Calculated results with some random noise added

diamond (C), N on the C site next to interstitial C; approximate HSE06; pair binding energy for a Fermi level at the valence band's top 2.12 eV
wurtzite GaN (space group P63mc), complex of Al at a Ga site and Li at a Ga site; approximate HSE06; 0/-1 level relative to the VBM 0.66 eV
HfO2 (space group Pca21), F substituting for O next to Si replacing a Hf atom; approximate HSE06 (remark: some electrons of F_O–Si_Hf(-2) may be the host's own); -1/-2 thermodynamic level (from VBM) 5.4 eV
low quartz (SiO2), first-neighbour pair formed by one C atom in place of a host Si atom and an extra Na atom between lattice sites; approximate HSE06 (remark: the host may rearrange around C_Si–Na_i(-2); some electrons of C_Si–Na_i(-2) may be the host's own; C_Si–Na_i can rearrange into a lower defect; some electrons of C_Si(-2) may be the host's own; the host may rearrange around C_Si(-2); the host may rearrange around Na_i(-1)); binding energy (positive if they attract) (Fermi level at the conduction band's bottom) 1.96 eV
zinc-blende GaAs (space group F-43m), complex of beryllium on the gallium site and a lithium atom at an interstitial site; approximate HSE06; binding energy for Be_Ga(-1) + Li_i(+1) → Be_Ga–Li_i(0) 0.33 eV
monoclinic ZrO2, Cl on O's site next to interstitial F; approximate HSE06; +2/0 thermodynamic level below the CBM 4.35 eV
β-Ga2O3 (space group C2/m), 1NN complex of the Si-on-Ga substitution with substitutional C on the O site; approximate HSE06; binding energy of the complex formed via C_O(-2) + Si_Ga(+1) → C_O–Si_Ga(-1) 1.2 eV
rutile SnO2, In-on-Sn substitution and the F_O substitutional defect on neighbouring sites; approximate HSE06; binding energy of the neutral pair 3.29 eV
bulk 2H-MoS2, nearest-neighbor pair of a V_Mo vacancy and Ti at a Mo site; approximate HSE06; binding energy of the pair in charge state -1 0.96 eV
sphalerite ZnSe, substitutional Al on the Zn site and a vacant Zn site side by side; approximate HSE06; binding energy (positive if they attract) (Al_Zn(+1) + v_Zn(-1) → Al_Zn–v_Zn(0)) 0.59 eV
3C-SiC (space group F-43m), B_C substitutional defect immediately neighbouring P occupying one Si site; approximate HSE06; +1/0 level, VBM-referenced 0.69 eV
HfZrO4 (space group Pc), Sc in place of one Hf atom beside Ga at a Hf site, an ordered alloy; approximate HSE06 (remark: the host may rearrange around Ga_Hf–Sc_Hf(+1); a lower state of Ga_Hf–Sc_Hf(+1) may be missing; the host may rearrange around Ga_Hf–Sc_Hf(0)); transition level above valence band (+1/0) 0.52 eV
α-Al2O3, Hf_Al-La_Al complex; approximate HSE06; +1/0 charge-state transition energy above the VBM 6.22 eV